At the ML-r2SCAN+rVV10 with HSE06 band edges level, Bi(0001) on In2O3(0001) (corundum structure) shows a Φ$_{Bn}$ of -0.01 eV. At the ML-r²SCAN level, trigonal Na$_3$ScAl$_7$P$_9$ [P3m1] (at T = 300 K) shows an isotope-pure lattice thermal conductivity (LTC) of 6.5 W/(m·K). According to ML-r2SCAN and r2SCAN+rVV10, monoclinic AgCa$_2$Br$_5$ [C2/c] has a high-frequency dielectric constant ε$_∞$ of 3.49. According to ML-r²SCAN, orthorhombic Cu$_2$PPo$_3$ [Imm2] has an ω$_p$ of 4.24 eV. According to ML-r2SCAN+rVV10, Fm-3m RbCl(100) on I-4 BPO4(100) (remark: this method failed a lab check) has an interfacial work of separation of 0.15 J/m2. According to ML-HSE, trigonal SrMg$_2$(SO$_4$)$_3$ [P31m] has a high-frequency dielectric constant ε$_∞$ of 2.37. According to an ML model of a dielectric-dependent hybrid+SOC, the YLuO$_3$/PbHfO$_3$ interface, strained to LaGa$_{0.75}$Sc$_{0.25}$O$_3$ (001) (remark: this method failed a lab check) has a CBO (PbHfO$_3$ − YLuO$_3$) of -2.95 eV. At the ML-r²SCAN level, hexagonal K$_2$MgScIn$_8$ [P6$_3$22] shows a bulk resistivity at room temperature of 42.8 μΩ·cm.